# Estimates from a network trained on simulations for real and hypothetical materials (not simulated directly)

| formula | space group | functional | remark | top optical phonon [cm⁻¹] |
|---|---|---|---|---|
| S5Sr2Y2 | Cmcm | ML-r2SCAN+rVV10 | without LO-TO splitting | 337 |
| CdF7TlZr | Cmcm | ML-r2SCAN | without LO-TO splitting | 579 |
| Ag16Be7MgS32Sn8 | I-42m | ML-r2SCAN | without LO-TO splitting | 540 |
| HfN2Nb | I-4c2 | ML-r2SCAN | without LO-TO splitting | 577 |
| La6MgO4(PO4)4 | P-1 | ML-HSE06 | without LO-TO splitting | 1103 |
| Lu3FeAlS7 | P63 | ML-r2SCAN | without LO-TO splitting | 474 |
| In2FeSi8Sn14Se48 | Ibam | ML-r2SCAN+rVV10 | without LO-TO splitting | 454 |
| CaSb2O4 | P42/mbc | ML-r2SCAN | without LO-TO splitting | 723 |
| CoNa3O2 | P42/mnm | ML-r2SCAN+U | without LO-TO splitting | 739 |
| Ba3Ca3H5IrSn2 | P21 | ML-r2SCAN | without LO-TO splitting | 1249 |
| Ca3CsGaSe2SnTe5 | Cm | ML-r2SCAN+rVV10 | without LO-TO splitting | 262 |
| Ba2Ge6N2O11 | Cm | ML-r2SCANh | without LO-TO splitting | 978 |